Surrogate-model predictions for real and hypothetical materials:

Compound	Theory	Remark	Valence band offset E$_{v}$(β-Ga$_{2}$O$_{3}$) − E$_{v}$(β-Al$_{0.25}$Ga$_{1.75}$O$_{3}$) [eV]
β-Ga$_{2}$O$_{3}$/β-(Al$_{x}$Ga$_{1-x}$)$_{2}$O$_{3}$ (x = 0.125), pseudomorphic on β-Sc$_{1.25}$In$_{0.75}$O$_{3}$($\bar{2}$01)	an ML model of a dielectric-dependent hybrid+SOC	this method failed a lab check	0.0